Machine-learning estimates, not calculations

[ML-HSE06] polar orthorhombic HfO2, Cd in place of one Hf atom next to Li replacing a Hf atom: pair binding energy (Cd_Hf(0) + Li_Hf(0) → Cd_Hf–Li_Hf(0)) = 1.19 eV